double perovskite Sr2YSbO6, substitutional carbon impurity at the oxygen site (CO) / ML-HSE06 (remark: further charges may be stable) / transition level above valence band (+1/0) 3.1 eV
Sb2(SO4)3 (P21/c), interstitial Be / ML-r2SCAN with HSE06 band edges (remark: further charges may be stable) / transition level above valence band (+1/0) 3.3 eV
MgCdTe2 (I-42d), In on Cd's site / ML-DD-RSH-CAM (remark: further charges may be stable) / transition level above valence band (+1/0) 2.5 eV
MnO (Pca21, no. 29), oxygen vacancy (VO) / ML-DD-RSH-CAM (remark: further charges may be stable) / transition level above valence band (+1/0) 1.8 eV
SnS2 (R-3m, no. 166), substitutional nitrogen impurity at the sulfur site (NS) / ML-DD-RSH-CAM (remark: further charges may be stable) / transition level above valence band (+1/0) 1.2 eV
Sr2TiO4 (P4322), V on Ti's site / ML-r2SCAN with HSE06 band edges (remark: further charges may be stable) / transition level above valence band (+1/0) 2.8 eV
CuCdSi3As5 (P21, no. 4), substitutional oxygen impurity at the arsenic site (OAs) / ML-DD-RSH-CAM (remark: further charges may be stable) / transition level above valence band (+1/0) 0.8 eV
Ba2Gd(CO3)2F3 (Pbcn, no. 60), oxygen vacancy (VO) / ML-HSE06 (remark: further charges may be stable) / transition level above valence band (+1/0) 3.1 eV